## Ga5SbSe3O15 in P-1
ML-HSE06 with spin-orbit coupling where it matters, over all directions results
electron band mass: 1.39 m_e

## FeTe8Mo2Pd in P2/m
ML-r²SCAN+rVV10 results
elastic shear modulus: 23.4 GPa

## amorphous Ti47Al29Pb24 oxide
ML-r²SCAN with HSE06's shift results
remark: a learned potential made the glass; this method failed a lab check
estimated Tauc optical gap: 3.85 eV

## C12H6O2S2 in P21/c, (001) surface
ML-r²SCAN+rVV10 results
IP: 5.23 eV